{"compound": "cubic CoGa3Y", "space_group": "#221", "method": "ML-r²SCAN", "transport spin polarization P_t [%]": 12}
{"compound": "monoclinic La3Lu6Ni2Te4Y3", "space_group": "#12", "method": "ML-r²SCAN", "transport spin polarization P_t [%]": 8}
{"compound": "tetragonal CaCoMgY2", "space_group": "#123", "method": "ML-r²SCAN", "transport spin polarization P_t [%]": 6}
{"compound": "V2Pd8Mn", "space_group": "C2/m", "method": "ML-r²SCAN", "transport spin polarization P_t [%]": 7}